Learned estimates of DFT results for known or invented materials.

Crystal; Symmetry; Functional; Remark; Result
Pbcn W2C (101)/F-43m SiC (110), coincidence cell 2; -; ML-r2SCAN+rVV10 with HSE06 band edges; this method failed a lab check; Schottky barrier height for electrons 0.61 eV
silver iron oxide (AgFe21O32); C2; ML-r2SCAN+U; -; rigidity modulus 63 GPa